Estimated by a model fitted to DFT

## film of cadmium(10-10) [P6<sub>3</sub>/mmc] on strontium hafnate (001) [Pnma]
ML-r2SCAN+rVV10 results
remark: this method failed a lab check: work of separation
work of separation per unit area: 0.65 J/m²

## film of bismuth ruthenate (110) [Fd-3m] on hafnium oxide (110) [Pca2<sub>1</sub>]
ML-r2SCAN+rVV10 results
remark: this method failed a lab check: work of separation
work of separation per unit area: 2.97 J/m²

## film of calcium(111) [Fm-3m] on calcium sulfide (100) [Fm-3m]
ML-r2SCAN+rVV10 results
remark: this method failed a lab check: work of separation
work of separation per unit area: 0.55 J/m²

## Ce(111) on V-ended VB2(0001) (aluminium diboride structure)
ML-r2SCAN+rVV10 results
remark: this method has passed no lab check, and failed one on pairs that react
interface separation energy: 3.35 J/m²